Surrogate-model predictions

Compound, Functional, Remark, W_sep [J/m^2]
monoclinic BiVO4(11-1)/orthorhombic Cu2CdSiS4(010) stack, surrogate r2SCAN+rVV10, -, 0.42
orthorhombic FeAs2(010)/rhombohedral InF3(0001) stack, surrogate r2SCAN+rVV10, -, 0.32
cubic Rb2O(110)/orthorhombic CaZrO3(100) stack, surrogate r2SCAN+rVV10, -, 1.12
W(110) on Ti-ended PbTiO3(100) (tetragonal perovskite structure), surrogate r2SCAN+rVV10, this method failed a lab check: a work of adhesion's change between two substrates, 2.44
P42/nmc Nb4O5(101) on Pnma TcP3(100), surrogate r2SCAN+rVV10, this method failed a lab check: work of separation, 1.65
W(110) [Im-3m]/hexagonal NbN(10-11) stack, surrogate r2SCAN+rVV10, -, 4.31
hexagonal Ti2GaN(0001)/orthorhombic CuTe(001) stack, surrogate r2SCAN+rVV10, -, 2.23
orthorhombic PtGe2(010)/rhombohedral RbTmS2(10-14) stack, surrogate r2SCAN+rVV10, this method failed a lab check: work of separation, 0.81
tetragonal CuAlTe2(001)/trigonal Mg3Sb2(10-11) stack, surrogate r2SCAN+rVV10, -, 0.35
monoclinic Co2Al9(001)/orthorhombic YCuS2(100) stack, surrogate r2SCAN+rVV10, this method failed a lab check: work of separation, 1.03
Fm-3m K2O(111) on Cmc21 BaZnF4(110), surrogate r2SCAN+rVV10, -, 0.63
cubic LaPd3(100)/cubic CdSe(110) stack, surrogate r2SCAN+rVV10, this method failed a lab check: work of separation, 1.6
Pm-3m YbHg(110) on Immm V3B4(110), surrogate r2SCAN+rVV10, -, 2.57
Pnma IrSi(011) on Ibam SiS2(110), surrogate r2SCAN+rVV10, this method failed a lab check: work of separation, 0.36
Fddd Sc2S3(001) on Fm-3m CaF2(110), surrogate r2SCAN+rVV10, -, 0.89
cubic AlP(111)A/cubic ZnS(111)B stack, surrogate r2SCAN+rVV10, -, 2.36
orthorhombic TiB(001)/orthorhombic Ru5Si3(010) stack, surrogate r2SCAN+rVV10, -, 4.93
cubic NdCd(110)/cubic Cs2TeCl6(110) stack, surrogate r2SCAN+rVV10, this method failed a lab check: work of separation, 1.54
cubic CoGa(110)/cubic Ta(110) stack, surrogate r2SCAN+rVV10, -, 4.68
tetragonal TaRu(101)/orthorhombic Sr2GeSe4(010) stack, surrogate r2SCAN+rVV10, this method failed a lab check: work of separation, 1.62
trigonal IrGe4(0001)/hexagonal CoSn(0001) stack, surrogate r2SCAN+rVV10, -, 3.21
tetragonal RuO2(110)/cubic MgTe2(100) stack, surrogate r2SCAN+rVV10, this method failed a lab check: work of separation, 1.33
hexagonal K3Sb(10-11)/orthorhombic GeSe(100) stack, surrogate r2SCAN+rVV10, -, 0.55
cubic MgAu(110)/orthorhombic NiSb2(010) stack, surrogate r2SCAN+rVV10, -, 1.29
Pm-3m Sc3InN(100) on F-43m YNiBi(100), surrogate r2SCAN+rVV10, this method failed a lab check: work of separation, 2.53
Mg(0001)/WC-terminated W2C(110) interface, surrogate r2SCAN+rVV10, "this method has passed no lab check, and failed one on pairs that react", 2.83
cubic NiAl(110)/tetragonal AgLaOS(001) stack, surrogate r2SCAN+rVV10, this method failed a lab check: work of separation, 1.76
hexagonal Ti3AlC2(0001)/cubic TiN(100) stack, surrogate r2SCAN+rVV10, -, 2.97
Pm-3m YMg(100) on Cmc21 Bi2SiO5(100), surrogate r2SCAN+rVV10, this method failed a lab check: work of separation, 4.14
cubic Pt(111)/rhombohedral RbHoSe2(11-20) stack, surrogate r2SCAN+rVV10, this method failed a lab check: work of separation, 1.59
cubic TiC(100)/tetragonal NbPd3(001) stack, surrogate r2SCAN+rVV10, -, 3.41
K(110) on B-ended ReB2(0001) (rhenium diboride structure), surrogate r2SCAN+rVV10, "this method has passed no lab check, and failed one on pairs that react", 1.32